ML estimates for real and hypothetical materials (not calculations):

## MoGaSi (space group Cmcm, No. 63)
ML-r2SCAN meta-GGA results
bulk modulus: 186 GPa

## CuSi$_6$O$_4$B$_6$H$_4$ (space group P2$_1$/c, No. 14)
ML-r²SCAN+rVV10 results
bulk modulus: 41.1 GPa

## ordered In$_{0.5}$Ga$_{0.5}$Fe$_3$O$_6$ (space group P$\bar{1}$, No. 2)
ML-r²SCAN+U results
bulk modulus: 191 GPa

## erbium cobaltate (space group Pnma, No. 62)
ML-r²SCAN+U results
bulk modulus: 226 GPa

## ordered Al$_{0.6}$Ga$_{0.4}$BiO$_3$ (space group P$\bar{4}$3m, No. 215)
ML-r2SCAN meta-GGA results
bulk modulus: 127 GPa

## Ta4AsC2P (space group P-6m2)
ML-r2SCAN meta-GGA results
bulk modulus: 246 GPa

## Zr$_3$Zn$_2$Pb$_9$O$_{26}$ (space group Immm, No. 71)
ML-r2SCAN meta-GGA results
bulk modulus: 152 GPa

## CrSiO5 (space group #7)
ML-r²SCAN+rVV10 results
bulk modulus: 30.6 GPa